According to ML-r2SCAN+rVV10, a film of Pb(111) on N-terminated δ-MoN-structured MoN(112̄0) (remark: this method failed a lab check) has an ideal work of separation (W_sep) of 0.6 J/m^2.

At the ML-r2SCAN+rVV10 level, Ru(0001) on Pt2Si(112) (ThH2 structure) (remark: this method failed a lab check) shows an ideal work of separation (W_sep) of 4.0 J/m^2.

According to ML-r2SCAN+rVV10, a film of Os(0001) on anti-rutile-structured Ti₂N(111) (remark: this method failed a lab check) has an ideal work of separation (W_sep) of 4.3 J/m^2.

At the ML-r2SCAN+rVV10 level, a film of Cd(0001) on ZrO2-terminated cubic perovskite-structured BaZrO₃(001) (remark: this method failed a lab check) shows an ideal work of separation (W_sep) of 0.7 J/m^2.